Estimates from a network trained on simulations for real and hypothetical materials.

formula, symmetry, method, birefringence
MgTaF₆ (magnesium tantalum fluoride), No. 12, ML-HSE, 0.003
Cu₆TeSeO₁₂, No. 146, ML-r2SCAN+U and HSE06, 0.060
C₂N₃S₃, No. 14, "ML-r2SCAN, of the electrons alone, at long wavelengths", 0.615
KNaCl₂O₈, No. 36, ML-HSE, 0.014
Y5Sc3Te6S6, P1, ML-r²SCAN, 0.193
Al₄InTeAs₇, No. 2, ML-r²SCAN, 0.190
Li₃Nb₃TeSe₁₂, No. 1, "ML-r2SCAN, of the electrons alone, at long wavelengths", 0.850
Sm₈Y₃In₄CoO₂₄, No. 129, ML-HSE, 0.024
BeSnOTe, No. 62, ML-HSE, 0.591
Al₂Mo₃N₈ (aluminum molybdenum nitride), No. 36, ML-HSE, 0.380
LiCa2S3O6, P-1, ML-r²SCAN, 0.204
Mg₂ZnWO₆ (magnesium zinc tungsten oxide), No. 146, ML-HSE, 0.046
BaMnSc₂O₆ (barium manganese scandium oxide), No. 14, ML-r2SCAN+U and HSE06, 0.113
AgAsO₃, No. 2, "ML-r2SCAN, of the electrons alone, at long wavelengths", 0.078
Ba₃S₂O₉, No. 167, "ML-HSE06, of the electrons alone, at long wavelengths", 0.020
MgGaF₅ (magnesium gallium fluoride), No. 15, ML-HSE, 0.011
BiInTe (bismuth indium telluride), No. 62, "ML-HSEsol, of the electrons alone, at long wavelengths", 0.636
SmOF, No. 62, ML-r²SCAN, 0.072
Sc₇Nb₉O₂₄ (scandium niobium oxide), No. 1, ML-HSE, 0.273
Ca₂InBi₂AuS₈, No. 2, ML-HSE, 0.551
AuNb₃(AsO₄)₆, No. 146, ML-HSE, 0.035
Ca4Zn3I14, P-62m, ML-HSE, 0.037
NaFePHO₅, No. 180, ML-r2SCAN+U and HSE06, 0.055
BaNaCaAgP₂, No. 164, ML-r2SCAN and r2SCAN+rVV10, 0.144
CsHgCl3, P422, ML-HSE, 0.027
Sr2Ca2DyScSb2O12, P21/c, ML-HSE, 0.011
Cd₂Si₃Pb₄S₈O₄, No. 9, ML-r2SCAN and r2SCAN+rVV10, 0.099
C5H10N2O, Cc, ML-HSE, 0.112
RaAsF₆, No. 225, ML-HSE, 0.000
Ca₂MgMnV₃O₁₃, No. 119, ML-HSE, 0.142
LiInOF2, Pnma, ML-r²SCAN, 0.090
K₂Hf₂O₅ (potassium hafnium oxide), No. 12, "ML-r2SCAN0, of the electrons alone, at long wavelengths", 0.071